Estimates, from a fitted model

# ML-estimated lattice parameter a [ångströms]; ML-estimated α_L [×10⁻⁶ K⁻¹]; ML-estimated bulk modulus B [GPa]; ML-estimated formation enthalpy per atom [eV/atom]
Cu₀.₅₂Zn₀.₄₈Fe₂O₄ [Fd3̄m, No. 227]: 8.72, 8.6, 172, -1.6
YBaCo₃.₀₄Fe₀.₉₆O₇ [P31c, No. 159]: 6.46, 9.1, 115, -2.1
TmRe2Si2 [I4/mmm]: 4.395, 7.9, 176, -0.58
FeMn₆O₂ [P6̄2m, No. 189]: 5.551, 16.1, 122, -0.73
Bi4Se2.3S0.7 [R-3m]: 4.211, 16.1, 45.9, -0.26
Ag0.25K0.75BiTe2 [P-3m1]: 5.098, 23.8, 28.2, -0.50
AlPt₂.₂₅Pd₀.₇₅ [P4/mbm, No. 127]: 5.444, 10.7, 231, -0.74
NaMgVO4 [R-3]: 7.29, 13.7, 80, -2.6